Surrogate-model predictions

surrogate r²SCAN+rVV10 predicts that W$_5$Si$_3$(110) covered by CuAu$_3$(111) has a work of separation per unit area of 3.31 J/m².
surrogate r²SCAN+rVV10 gives TiAl$_3$(001) covered by Pt$_2$Si$_3$(10-10) a work of separation per unit area of 3.06 J/m².
surrogate r²SCAN+rVV10 predicts that Nb$_5$Ge$_3$(110) covered by V$_3$Sn(100) has a work of separation per unit area of 4.04 J/m².
surrogate r²SCAN+rVV10 gives BaF$_2$(110) covered by Gd$_3$NbO$_7$(100) a work of separation per unit area of 1.49 J/m².
surrogate r²SCAN+rVV10 predicts that SiO$_2$(001) (P4$_1$2$_1$2) covered by Sr$_3$BiN(100) has a work of separation per unit area of 3.1 J/m².
surrogate r²SCAN+rVV10 gives Sc$_3$InN(110) covered by TiGa$_3$(001) a work of separation per unit area of 2.14 J/m².
surrogate r²SCAN+rVV10 predicts that CaWO$_4$(001) covered by BaMg$_2$As$_2$(0001) has a work of separation per unit area of 0.88 J/m².
surrogate r²SCAN+rVV10 gives Pd(111) covered by NbRh$_3$(110) a work of separation per unit area of 4.36 J/m².
surrogate r²SCAN+rVV10 predicts that Fm-3m Cu(111) on F-43m HfPdSn(110) (remark: this method failed a lab check: work of separation) has a work of separation per unit area of 3.1 J/m².
surrogate r²SCAN+rVV10 predicts that tetragonal BaTiO$_3$(210) covered by Ti$_6$Ge$_5$(011) (remark: this method failed a lab check: work of separation) has a work of separation per unit area of 2.6 J/m².
surrogate r²SCAN+rVV10 gives MgAg(111) covered by ZrRh$_3$(111) a work of separation per unit area of 2.82 J/m².
surrogate r²SCAN+rVV10 gives Al(110) covered by ZrRh$_3$(110) a work of separation per unit area of 5.88 J/m².